Calculated results with some random noise added

hexagonal BN, B_N-C_N pair / approximate DFT-HSE06 / (-1/0) level relative to the valence band maximum: 3.22 eV
alpha-Al2O3 (space group R-3c, #167), Cl_O-Zn_Al pair / approximate DFT-HSE06 / (+1/+2) level relative to the valence band maximum: 0.06 eV
alpha-quartz SiO2 (space group P3221), N on O's site next to interstitial H / approximate DFT-HSE06 / (0/+1) level relative to the valence band maximum: 1.35 eV
HfZrO4 (space group Pc), Mg on Hf's site, an ordered alloy / approximate DFT-HSE06 / (-2/-1) level relative to the valence band maximum: 1.29 eV